Calculated results with some random noise added

| Compound | Case | Theory | Remark | Result |
|---|---|---|---|---|
| 4H-SiC | single Mg atom replacing Si and a single Ge atom replacing Si side by side | approximate HSE06 | - | binding energy (positive if they attract) (Ge_Si(0) + Mg_Si(0) → Ge_Si–Mg_Si(0)) 0.02 eV |
| monoclinic HfO2 | nearest-neighbour configuration of Mg substituting for Hf and the Ba-on-Hf substitution | approximate HSE06 | the host may rearrange around Ba_Hf–Mg_Hf(0); the host may rearrange around Ba_Hf(0) | neutral-state association energy 2.15 eV |
| wurtzite GaN | cadmium substituting for gallium beside a carbon atom occupying a gallium site | approximate HSE06 | - | complex binding energy with E_F at the conduction band's bottom 1.27 eV |
| c-Si | first-neighbour pair formed by S substituting for Si and the In-on-Si substitution | approximate HSE06 | - | binding energy (positive if they attract) (In_Si(-1) + S_Si(+1) → In_Si–S_Si(0)) 1.5 eV |